Q: What does ML-r2SCAN+U give for Ca3Mn2WO9 in Cmmm?
A: The magnetic moment is 0.375 Bohr magnetons per atom.

Q: What does ML-DFT (r2SCAN) give for yttrium iridium boride (Y3Ir3B) in No. 63?
A: The elastic constant C12 is 105 GPa.

Q: What does ML-r2SCAN + spin-orbit coupling give for CH3Cl3Si in No. 62?
A: The r²SCAN bandgap including SOC is 6.07 eV.

Q: What does ML-r2SCAN + spin-orbit coupling give for Ce2Cu2AsP3S12 in No. 12?
A: The coefficient α of the SOC-induced valence-band spin splitting is 0.0000 eV Å.

Q: What does ML-DFT (r2SCAN) give for intermetallic Y3AuNa in No. 221?
A: The density of states at the Fermi energy is 0.92 per eV per atom.

Q: What does ML-hybrid DFT (HSE06) give for Na2NpO2Cl4 in No. 12?
A: The real part of the refractive index is 1.653.

Task: estimate the ML-DFT (r2SCAN) result for intermetallic Hf2Au3 in No. 129.
Answer: imaginary dielectric function ε2 (interband only) at 1.5 eV 18.5

Task: estimate the ML-r2SCAN and r2SCAN+rVV10 result for TiCd2SiAg4Se6O2 in No. 8.
Answer: highest polar LO phonon frequency 818 cm^-1

Task: estimate the ML-DFT (r2SCAN) result for TaTi5Zn8Cu2Ir2 in P-62m.
Answer: N(EF) 0.488 per eV per atom

Task: estimate the ML-HSEsol result for gadolinium zirconium bismuth oxide (GdZr6BiO16) in No. 44.
Answer: largest atomic magnetic moment 6.9 μ_B

Q: What does ML-r2SCAN+rVV10 give for Al8Hg2As8Pd5Se10 in No. 160?
A: The elastic constant C13 is 40 GPa.

Task: estimate the ML-DFT (r2SCAN) result for Ca9In4Ni7 in R3m.
Answer: ΘD 258 K